# Properties predicted by machine learning for known or invented materials

Calculations on Cmcm SrSn(010) on F-43m GaSb(111)A with ML-r2SCAN+rVV10 with HSE06 band edges (remark: this method failed a lab check) yield an n-type Schottky barrier of 0.5 eV.
Calculations on Al3Si6N11 in P4bm with ML-DFT (r2SCAN) yield a bulk modulus B of 200 GPa.